Surrogate-model predictions

Task: estimate the ML-predicted r²SCAN+rVV10 result for cubic PaAs(100) with an orthorhombic PtGe2(010) overlayer.
Answer: work of separation 1.9 J/m²

Task: estimate the ML-predicted r²SCAN+rVV10 result for P4/mmm NbIr(110) on Pm-3m TmAu(100).
Answer: work of separation 3.6 J/m²

Q: What does ML-predicted r²SCAN+rVV10 give for Pm-3m CoAl(111) on P63mc CdS(0001)A (remark: this method failed a lab check: work of separation)?
A: The work of separation is 2.1 J/m².

Task: estimate the ML-predicted r²SCAN+rVV10 result for cubic MgPd(110) with a tetragonal IrO2(101) overlayer.
Answer: work of separation 2.8 J/m²

Task: estimate the ML-predicted r²SCAN+rVV10 result for rhombohedral GeSb2Te4(0001) with a cubic Co(111) overlayer (remark: this method failed a lab check: work of separation).
Answer: work of separation 1.4 J/m²

Task: estimate the ML-predicted r²SCAN+rVV10 result for Pm-3m ZrIr3(111) on Pm-3m ZrRu(111).
Answer: work of separation 4.5 J/m²

Task: estimate the ML-predicted r²SCAN+rVV10 result for Pm-3m LaZn(100) on P63/mmc Sr(10-10).
Answer: work of separation 1.4 J/m²

Task: estimate the ML-predicted r²SCAN+rVV10 result for Pm-3n V3Si(110) on I4/mmm ZrAl3(001).
Answer: work of separation 3.8 J/m²

Task: estimate the ML-predicted r²SCAN+rVV10 result for monoclinic Zn3Mo2O9(001) with a cubic NiAl(111) overlayer (remark: this method failed a lab check: work of separation).
Answer: work of separation 1.8 J/m²

Task: estimate the ML-predicted r²SCAN+rVV10 result for cubic LuMg(110) with a hexagonal TaS2(0001) overlayer.
Answer: work of separation 2.8 J/m²

Q: What does ML-predicted r²SCAN+rVV10 give for tetragonal Ta2Si(211) with a hexagonal MoP(10-10) overlayer?
A: The work of separation is 3.4 J/m².

Task: estimate the ML-predicted r²SCAN+rVV10 result for orthorhombic Sc2S3(001) with a cubic Cs(110) overlayer (remark: this method failed a lab check: work of separation).
Answer: work of separation 0.7 J/m²

Q: What does ML-predicted r²SCAN+rVV10 give for orthorhombic ZrSi2(010) with a cubic ThN(100) overlayer?
A: The work of separation is 3.8 J/m².

Q: What does ML-predicted r²SCAN+rVV10 give for orthorhombic ScAlN2(110) [wurtzite (10-10)] with a cubic Nb(110) overlayer (remark: this method failed a lab check: work of separation)?
A: The work of separation is 2.5 J/m².

Q: What does ML-predicted r²SCAN+rVV10 give for cubic ZrRh3(110) with a hexagonal Zr5Ge3(10-10) overlayer?
A: The work of separation is 4.9 J/m².

Task: estimate the ML-predicted r²SCAN+rVV10 result for cubic CdSe(110) with a rhombohedral RbSmS2(10-14) overlayer.
Answer: work of separation 0.6 J/m²